Learned estimates of DFT results (not simulated directly):

When the junction between SrZr₀.₇₅Ge₀.₂₅O₃ and NaTa₀.₅Sb₀.₅O₃, (001) orientation, at the in-plane lattice constant of Ba₀.₅Sr₀.₅TiO₃ is calculated with an ML model of a dielectric-dependent hybrid with spin–orbit coupling (remark: this method failed a lab check), the hole barrier from the first layer into the second is 0.12 eV. We ran an ML model of a dielectric-dependent hybrid with spin–orbit coupling on the junction between CaSnO₃ and Ba₀.₅Pb₀.₅SnO₃, (001) orientation, at the in-plane lattice constant of K₀.₅Na₀.₅TaO₃ (remark: this method failed a lab check) and found that its hole barrier from the first layer into the second is -0.95 eV. We ran an ML model of a dielectric-dependent hybrid with spin–orbit coupling on the junction between LaScO₃ and KTaO₃, (001) orientation, at the in-plane lattice constant of SrSn₀.₅Ti₀.₅O₃ (remark: this method failed a lab check) and found that its hole barrier from the first layer into the second is 0.12 eV. When CaSnO3/Ca0.5Pb0.5Hf0.5Ti0.5O3 on LaAlO3(001) is calculated with an ML model of a dielectric-dependent hybrid with spin–orbit coupling (remark: this method failed a lab check), the hole barrier from the first layer into the second is -2.10 eV. We ran an ML model of a dielectric-dependent hybrid with spin–orbit coupling on CaZrO3/LaAl0.75Sc0.25O3 on PbSnO3(001) (remark: this method failed a lab check) and found that its hole barrier from the first layer into the second is -0.51 eV. We ran an ML model of a dielectric-dependent hybrid with spin–orbit coupling on the junction between NaNbO₃ and Y₀.₅Bi₀.₅ScO₃, (001) orientation, at the in-plane lattice constant of SrSn₀.₇₅Ge₀.₂₅O₃ (remark: this method failed a lab check) and found that its hole barrier from the first layer into the second is -0.76 eV. We ran an ML model of a dielectric-dependent hybrid with spin–orbit coupling on the junction between SrZr₀.₂₅Sn₀.₇₅O₃ and SrSnO₃, (001) orientation, at the in-plane lattice constant of GdScO₃ (remark: this method failed a lab check) and found that its hole barrier from the first layer into the second is 0.07 eV. When BiAlO3/AgTa0.5Nb0.5O3 on Na0.5Ag0.5SbO3(001) is calculated with an ML model of a dielectric-dependent hybrid with spin–orbit coupling (remark: this method failed a lab check), the hole barrier from the first layer into the second is -0.18 eV. When β-Al0.75In0.25GaO3/β-Al0.5In0.5GaO3 on β-Al0.25Ga1.75O3(010) is calculated with an ML model of a dielectric-dependent hybrid with spin–orbit coupling (remark: this method failed a lab check), the hole barrier from the first layer into the second is -0.21 eV. When β-Al1.25Ga0.75O3/β-Al0.5Ga1.5O3 on β-Ga2O3(001) is calculated with an ML model of a dielectric-dependent hybrid with spin–orbit coupling (remark: this method failed a lab check), the hole barrier from the first layer into the second is -0.20 eV. When the junction between YAl₀.₅Sc₀.₅O₃ and YScO₃, (001) orientation, at the in-plane lattice constant of KNb₀.₅Sb₀.₅O₃ is calculated with an ML model of a dielectric-dependent hybrid with spin–orbit coupling (remark: this method failed a lab check), the hole barrier from the first layer into the second is -0.05 eV. When the junction between β-In₀.₂₅Ga₁.₇₅O₃ and β-Al₀.₇₅Ga₁.₂₅O₃, (010) orientation, at the in-plane lattice constant of β-Sc₀.₅Ga₁.₅O₃ is calculated with an ML model of a dielectric-dependent hybrid with spin–orbit coupling (remark: this method failed a lab check), the hole barrier from the first layer into the second is -0.06 eV. We ran an ML model of a dielectric-dependent hybrid with spin–orbit coupling on the junction between PbHfO₃ and SrSn₀.₂₅Ti₀.₇₅O₃, (001) orientation, at the in-plane lattice constant of SrZr₀.₇₅Sn₀.₂₅O₃ (remark: this method failed a lab check) and found that its hole barrier from the first layer into the second is 0.62 eV. We ran an ML model of a dielectric-dependent hybrid with spin–orbit coupling on SrTiO3/NaTaO3 on BaTiO3(001) (remark: this method failed a lab check) and found that its hole barrier from the first layer into the second is 0.42 eV. We ran an ML model of a dielectric-dependent hybrid with spin–orbit coupling on KNbO3/LaLuO3 on KNbO3(001) (remark: this method failed a lab check) and found that its hole barrier from the first layer into the second is -0.36 eV. We ran an ML model of a dielectric-dependent hybrid with spin–orbit coupling on SrSnO3/BaTi0.25Ge0.75O3 on KTaO3(001) (remark: this method failed a lab check) and found that its hole barrier from the first layer into the second is -0.89 eV.